Calculated results with some random noise added

According to approximate DFT-HSE06, Ga on the Zn site paired with Ga on the Zn site in monoclinic InGaZnO4 (IGZO) (P2/m) (long-range-ordered alloy) has an Eb for Ga_Zn^{•} + Ga_Zn^{•} → (Ga_Zn–Ga_Zn)^{••} (energy released on pairing) of -0.48 eV.
At the approximate DFT-HSE06 level, C on Al's site next to Y on Al's site in α-Al2O3 (R-3c) (remark: the host may rearrange around C_Al–Y_Al(+3)) shows an E(3+/2+) - E_VBM of 0.29 eV.
At the approximate DFT-r2SCAN level, Si interstitial migration in rhombohedral LiTaO3 (lithium tantalate) (R3c) (rhombohedral, doubly positive) shows a three-dimensional migration energy of 2.76 eV.
At the approximate DFT-HSE06 level, a S-for-O substitution paired with a C-for-O substitution in beta-gallia (remark: C_O–S_O(+6) may not be converged; the host may rearrange around C_O–S_O(+6)) shows an Eb for C_O^{••••} + S_O^{••} → (C_O–S_O)^{••••••} (energy released on pairing) of -0.95 eV.
At the approximate DFT-HSE06 level, Sc on Hf's site next to Si on Hf's site in monoclinic HfO2 (P21/c) shows an Eb for Sc_Hf′ + Si_Hf′ → (Sc_Hf–Si_Hf)′′ (energy released on pairing) of -0.08 eV.
At the approximate DFT-r2SCAN level, Sb migration by the interstitial mechanism in La2O3 (P-3m1) (hexagonal, charge +5) shows a migration barrier in the (0 0 1) plane of 2.32 eV.
At the approximate DFT-HSE06 level, the W vacancy paired with a N-for-Se substitution in 2H-tungsten diselenide (remark: N_Se–v_W(0) is lower with its parts further apart) shows an E(0/-) - E_VBM of 0.21 eV.
According to approximate DFT-HSE06, the N vacancy paired with a Ge-for-Ga substitution in wurtzite gallium(III) nitride has an Eb for Ge_Ga^{•} + V_N^{•} → (Ge_Ga–V_N)^{••} (energy released on pairing) of -0.6 eV.
At the approximate DFT-HSE06 level, P on Si's site next to vanadium (V, which isn't a vacancy) on Si's site in 4H-SiC (P63mc) shows an Eb for P_Si^{•} + vanadium_Si^{×} → (P_Si–vanadium_Si)^{•} (energy released on pairing) of -0.05 eV.
At the approximate DFT-HSE06 level, a Si-for-Zr substitution paired with a Nb-for-Zr substitution in monoclinic zirconium oxide shows an Eb for Nb_Zr^{×} + Si_Zr^{×} → (Nb_Zr–Si_Zr)^{×} (energy released on pairing) of -0.17 eV.
According to approximate DFT-HSE06, a substitutional O dopant paired with a substitutional Mg dopant in cubic diamond (carbon) has an E(2+/+) - E_VBM of 0.6 eV.
According to approximate DFT-HSE06, Se on Si's site next to a vacancy of Si in diamond cubic Si (Fd-3m) has an E(+/0) - E_VBM of 0.84 eV.
At the approximate DFT-HSE06 level, the N vacancy paired with an O-for-N substitution in 2H-aluminum nitride shows an Eb for neutral defects (energy released on pairing) of 1.89 eV.
According to approximate DFT-HSE06, a Mg-for-Si substitution paired with a Ge-for-Si substitution in low quartz (silicon dioxide) (remark: the host may rearrange around Mg_Si(0)) has an Eb for Ge_Si^{×} + Mg_Si^{×} → (Ge_Si–Mg_Si)^{×} (energy released on pairing) of 0.07 eV.
At the approximate DFT-HSE06 level, a N-for-P substitution paired with a Cd-for-Ga substitution in cubic gallium(III) phosphide shows an Eb for p-type limit, EF = Ev (energy released on pairing) of 0.43 eV.
According to approximate DFT-HSE06, Si on Hf's site next to Ta on Hf's site in HfZrO4 (Pc) (an ordered alloy) (remark: some electrons of Si_Hf–Ta_Hf(-2) may be the host's own; some electrons of Si_Hf–Ta_Hf(-4) may be the host's own; Si_Hf–Ta_Hf(-4) may not be converged) has an E(2-/4-) - E_VBM of 5.49 eV.